Predictions of a model fitted to DFT for materials that may not exist:

Within ML-r2SCAN, Mg in Cu at 700 K is found to have a GB segregation free energy of -0.45 eV.
Within ML-r2SCAN, Ga solute in Ti at 400 K is found to have a GB segregation free energy of -0.23 eV.
N in Mo at 500 K was studied in ML-r2SCAN, where its GB segregation free energy equals -2.19 eV.
Bi in Cu at 550 K was studied in ML-r2SCAN, where its GB segregation free energy equals -1.04 eV.
Within ML-r2SCAN, Tc in Cu at 800 K is found to have a GB segregation free energy of -0.29 eV.
Within ML-r2SCAN, Te solute in Al at 900 K is found to have a GB segregation free energy of -1.07 eV.
Cr solute in Ti at 700 K was studied in ML-r2SCAN, where its GB segregation free energy equals -0.19 eV.
Within ML-r2SCAN, Sc in Cu at 700 K is found to have a GB segregation free energy of -0.80 eV.
the Sr impurity in HCP Co at T = 900 K was studied in ML-r2SCAN, where its GB segregation free energy equals -1.83 eV.
Na solute in Al at 850 K was studied in ML-r2SCAN, where its GB segregation free energy equals -0.76 eV.
Mn in Pt at 750 K was studied in ML-r2SCAN, where its GB segregation free energy equals 0.09 eV.
the Sb impurity in HCP Co at T = 750 K was studied in ML-r2SCAN, where its GB segregation free energy equals -0.59 eV.